Approximate values from a learned model for known or invented materials (not calculations):

In0.0625Al0.5Ga0.4375N/GaN on InN(0001) by ML-HSE06 + spin-orbit coupling (remark: this method failed a lab check) -> hole barrier from the first layer into the second -0.21 eV